monolayer MoS2 on Cr(110) was studied in ML-r2SCAN+rVV10, where its unrelaxed work of separation W<sub>sep</sub> equals 2.08 J/m2.
Si<sub>0.89</sub>W<sub>0.11</sub>O<sub>0.885</sub>N<sub>0.817</sub> glass was studied in ML-r2SCAN+rVV10 (remark: a learned potential made the glass), where its energy of formation from the elements equals -1.88 eV/atom.